Machine-learning estimates, not calculations

Calculations on the Fm-3m YSb (100)/I41/amd Zr9S2 (001) interface with ML-estimated r2SCAN+rVV10 yield a work of separation of 1.88 J/m².
With ML-estimated r2SCAN+rVV10, we obtain for the P63/mmc Mg (10-10)/Fd-3m MgCu2 (110) interface a work of separation of 2.14 J/m².